According to ML-r²SCAN+rVV10, I41md TaP(001) on I41md TaP(001), fit 2 has a Φ(film) − Φ(substrate) of 0.00 eV.
According to ML-r²SCAN+rVV10, a film of P-62m Pd2Ge(10-10) on P4/mmm CuAu(001), lattice match 2 has a Φ(Pd2Ge) − Φ(CuAu) of 0.33 eV.